Machine-learning estimates for possibly hypothetical materials.

* LaMg3Al16Rh4 (P2/c): ML-r²SCAN plasma frequency 3.0 eV
* Ni₈MgLaBr₂ (P6/mmm, no. 191): ML-r²SCAN plasma frequency 2.5 eV